Calculated results with some random noise added

Within approximate r2SCAN, the +3 state of Al in interstitial configuration in SiC (4H) is found to have a migration barrier (within the (0 0 1) plane) of 2.55 eV. The S interstitial in charge state +2 in bixbyite Y2O3 was studied in approximate r2SCAN, where its migration enthalpy (in all three dimensions) equals 1.06 eV. Ni on interstitial sites in charge state +1 in GaAs (space group F-43m) (zinc-blende, unpaired electrons: 1) was studied in approximate r2SCAN, where its migration barrier (in all three dimensions) equals 0.08 eV. H migration by the interstitial mechanism in TiSi2 (space group Fddd) (C54) was studied in approximate r2SCAN, where its migration barrier (along [1 1 0]) equals 0.77 eV. Within approximate r2SCAN, the +3 state of diffusing La interstitials in GaP (zinc-blende) is found to have a diffusion barrier (in all three dimensions) of 0.59 eV. Within approximate r2SCAN, Ni atom at an interstitial site carrying total charge 0 in AlN (wurtzite) is found to have an energy barrier for diffusion (excluding formation) (within the (0 0 1) plane) of 0.78 eV. Within approximate HSE06, migration of interstitial C in Si2N2O (space group Cmc21) (orthorhombic, charge -2) is found to have a migration barrier (along [0 0 1]) of 2.57 eV. The Sr_Ge–V_Ge complex, q = -6 in GeO2 (rutile) was studied in approximate r2SCAN (remark: The guest and the vacancy have formal charges of one sign, so they may repel, and be kept together only by the definition), where its migration barrier (along [1 1 0]) equals 2.48 eV.